Formula; Space group; Functional; CBM effective mass [m_0]
LuMn₃Sb₂O₉; No. 62; ML-r²SCAN; 0.6
Zn₃CuI₁₀; No. 40; ML-r²SCAN; 5
Li4SbCrO6; C2; ML-r2SCAN+U; 0.9
Fr₂BaTa₂O₇; No. 12; ML-r²SCAN; 0.6
BaSbSe₂F; No. 4; ML-r2SCAN+rVV10; 0.4
RbAgSeO4; P31c; ML-r²SCAN; 0.5
LiTl₂PaTe₄; No. 10; ML-r2SCAN+rVV10; 5
Na2Li2Cr3GaS8; P21/c; ML-r²SCAN; 2.2
C₈H₆Cl₂HgN₄; No. 13; ML-r2SCAN+rVV10; 3
LiGe₂As₃; No. 9; ML-r2SCAN+rVV10; 0.19
Na2AgIrF8; P2/m; ML-r2SCAN+rVV10; 17
Y(SeO₄)(OH); No. 15; ML-r²SCAN; 0.7
SrTa2N4; Pnma; ML-r2SCAN+rVV10; 0.6
Ba₂YCu₂GaO₇; No. 46; ML-r²SCAN; 1.1
Cs₆KIn₃I₁₄; No. 140; ML-r2SCAN+rVV10; 0.7
Ag₂In₂GeS₆; No. 9; ML-r2SCAN+rVV10; 0.24